| Compound | Space group | Theory | Photovoltaic efficiency limit of a 0.5 μm film from direct optical transitions [%] |
|---|---|---|---|
| orthorhombic Ca2Mg(CO3)3 | C222_1 | ML-r2SCAN shifted to the HSE06 gap | 0 |